Q: What does ML-r2SCAN give for SrP2O6 (space group C2/m) (at 300 K)?
A: The median relaxation time τ of the heat carriers is 2.64 ps.

Task: estimate the ML-r2SCAN result for GeAsSe (space group Pnna) (at 300 K).
Answer: median relaxation time τ of the heat carriers 26.9 ps

Task: estimate the ML-r2SCAN result for Y4N2SeO2 (space group C2/m) (at 300 K).
Answer: median relaxation time τ of the heat carriers 13.1 ps

Task: estimate the ML-r2SCAN result for KBiClF3 (space group Pbca) (at 300 K).
Answer: median relaxation time τ of the heat carriers 4.8 ps

Task: estimate the ML-r²SCAN+rVV10 result for Ge5O6 (space group P2_1/c) (at 300 K).
Answer: median relaxation time τ of the heat carriers 20.7 ps

Q: What does ML-r²SCAN+U give for NaCuFeF6 (space group C2/c) (at 300 K)?
A: The median relaxation time τ of the heat carriers is 3.83 ps.

Task: estimate the ML-r²SCAN+rVV10 result for Ti3Cu3Bi4 (space group I-43d) (at 300 K).
Answer: median relaxation time τ of the heat carriers 18.6 ps

Task: estimate the ML-r²SCAN+rVV10 result for Bi2MgS4 (space group C2/m) (at 300 K).
Answer: median relaxation time τ of the heat carriers 9.7 ps

Q: What does ML-r2SCAN give for SrZnOS (space group Cmcm) (at 300 K)?
A: The median relaxation time τ of the heat carriers is 7.1 ps.

Q: What does ML-r²SCAN+rVV10 give for SrCa2SbP (space group P4mm) (at 300 K)?
A: The median relaxation time τ of the heat carriers is 8.0 ps.

Q: What does ML-r2SCAN give for C12H13ClN2O (space group P1) (at 300 K)?
A: The median relaxation time τ of the heat carriers is 4.2 ps.

Task: estimate the ML-r²SCAN+rVV10 result for Mn5O6 (space group R-3m) (at 300 K).
Answer: median relaxation time τ of the heat carriers 6.4 ps

Task: estimate the ML-r²SCAN+rVV10 result for KSr4Sb3O (space group P4mm) (at 300 K).
Answer: median relaxation time τ of the heat carriers 11.7 ps

Q: What does ML-r²SCAN+rVV10 give for In8Ga3Bi3Te3S18 (space group C2/c) (at 300 K)?
A: The median relaxation time τ of the heat carriers is 16.6 ps.

Q: What does ML-r²SCAN+rVV10 give for TlBi3F12 (space group Pbcn) (at 300 K)?
A: The median relaxation time τ of the heat carriers is 3.48 ps.

Q: What does ML-r²SCAN+rVV10 give for Ga2SnS (space group I-42d) (at 300 K)?
A: The median relaxation time τ of the heat carriers is 45 ps.

Q: What does ML-r2SCAN give for AlVO4 (space group P2_1/c) (at 300 K)?
A: The median relaxation time τ of the heat carriers is 5.0 ps.

Task: estimate the ML-r²SCAN+rVV10 result for Ba3SeS2 (space group P2) (at 300 K).
Answer: median relaxation time τ of the heat carriers 24.7 ps

Task: estimate the ML-r2SCAN result for Ba2SnB4S2O15 (space group Cmmm) (at 300 K).
Answer: median relaxation time τ of the heat carriers 2.05 ps

Task: estimate the ML-r2SCAN result for CaGa2N2 (space group R-3m) (at 300 K).
Answer: median relaxation time τ of the heat carriers 14.6 ps

Q: What does ML-r²SCAN+rVV10 give for I2O5 (space group P2_1/c) (at 300 K)?
A: The median relaxation time τ of the heat carriers is 4.16 ps.

Task: estimate the ML-r²SCAN+rVV10 result for PaOBr3 (space group C2/m) (at 300 K).
Answer: median relaxation time τ of the heat carriers 1.77 ps

Task: estimate the ML-r2SCAN result for Sr4ZnO5 (space group Pnma) (at 300 K).
Answer: median relaxation time τ of the heat carriers 9.4 ps

Task: estimate the ML-r2SCAN result for KLiZn2O3 (space group P42/mnm) (at 300 K).
Answer: median relaxation time τ of the heat carriers 9.0 ps

Q: What does ML-r2SCAN give for Rb2Na2Si4Ge3O16 (space group P1) (at 300 K)?
A: The median relaxation time τ of the heat carriers is 2.33 ps.

Q: What does ML-r²SCAN+rVV10 give for WAt2 (space group P-3m1) (at 300 K)?
A: The median relaxation time τ of the heat carriers is 22.8 ps.

Task: estimate the ML-r2SCAN result for Cs4CdBiSb3As2 (space group P-1) (at 300 K).
Answer: median relaxation time τ of the heat carriers 9.3 ps

Task: estimate the ML-r2SCAN result for Be3Cd3S2O4 (space group R3m) (at 300 K).
Answer: median relaxation time τ of the heat carriers 6.6 ps

Task: estimate the ML-r2SCAN result for La3Si2O8Cl (space group C2/c) (at 300 K).
Answer: median relaxation time τ of the heat carriers 3.48 ps

Q: What does ML-r2SCAN give for NaCa3SbO6 (space group R-3c) (at 300 K)?
A: The median relaxation time τ of the heat carriers is 4.8 ps.

Q: What does ML-r2SCAN give for BaBi4O9 (space group P2/c) (at 300 K)?
A: The median relaxation time τ of the heat carriers is 7.8 ps.

Q: What does ML-r2SCAN give for ZnAs (space group P-1) (at 300 K)?
A: The median relaxation time τ of the heat carriers is 18.5 ps.